HgZn2S3 (Cc) was studied in an ML model of a calculation of effective masses (r2SCAN on HSE06's structure, without spin-orbit coupling), where its average hole effective mass equals 0.88 m0.